Properties predicted by machine learning for real and hypothetical materials (not calculations)

We ran ML-r2SCAN on V2ZrHfP2O14 (space group P1) and found that its electronic permittivity is 3.54.
When SnP4SO9 (space group P-42m) is calculated with ML-r2SCAN, the electronic permittivity by r2SCAN is 3.04.
When CaYO4B (space group Pnma) is calculated with ML-r2SCAN, the electronic permittivity by r2SCAN is 3.11.
When iron(III) phosphate (space group P2_1/c) is calculated with ML-HSE06, on the structure from r2SCAN+rVV10, the electronic permittivity is 3.10.
When CdPt2S3 (space group P63mc) is calculated with ML-r2SCANh, the electronic permittivity is 9.6.
We ran ML-r2SCAN+U and HSE06 on Ni2GeP4O14 (space group C2/c) and found that its electronic permittivity is 2.79.
We ran ML-r2SCAN on NbLaBaO5 (space group P4/nmm) and found that its electronic permittivity by r2SCAN is 4.01.
We ran ML-HSE06, on the structure from r2SCAN+rVV10 on SnGe4Au6Se3S8 (space group P-1) and found that its electronic permittivity in HSE06 is 7.19.
When Cu3TaB3Sb4O20 (space group P-1) is calculated with ML-r2SCANh, the electronic permittivity is 3.88.
We ran ML-r2SCAN and HSE06 on Cu3In2Ta4O16 (space group P2_1/c) and found that its electronic permittivity is 4.76.
We ran ML-HSE06 on BeCd3Se4 (space group P-43m) and found that its electronic permittivity is 6.01.
We ran ML-HSE06 on ScY3Sr2Se8 (space group C2/c) and found that its electronic permittivity is 5.73.
We ran ML-PBEsol+U on PbNa8O6 (space group R-3) and found that its electronic permittivity is 3.60.
When GaBr3O9 (space group P6_3) is calculated with ML-HSE06, the electronic permittivity is 3.05.
When SrHfGa2BO3F7 (space group P1) is calculated with ML-HSE06, the electronic permittivity is 2.58.
We ran ML-HSE06 on Mn2Mg9O15F7 (space group Pmn2_1) and found that its electronic permittivity is 3.08.
When ferrous sulfide (space group C2/c) is calculated with ML-HSE06, on the structure from r2SCAN+U, the electronic permittivity is 7.90.
When MgSiTi(PO4)3 (space group Cc) is calculated with ML-PBEsol+U, the electronic permittivity is 2.78.
When BeCN2 (space group Pnma) is calculated with ML-HSE06, the electronic permittivity is 3.62.
When TlLuO2 (space group R-3m) is calculated with ML-r2SCAN, the electronic permittivity is 6.22.
When FeSr2SbO6 (space group C2/m) is calculated with ML-HSE06, the electronic permittivity is 4.25.
When ordered Mg0.5Zn0.5Te (space group I4/mcm) is calculated with ML-r2SCAN, the electronic permittivity by r2SCAN is 6.60.
When Zr3Si2Ge3O16 (space group P-1) is calculated with ML-HSE06, the electronic permittivity is 3.66.
When Al3Br2F11 (space group Pbcn) is calculated with ML-r2SCAN, the electronic permittivity by r2SCAN is 2.25.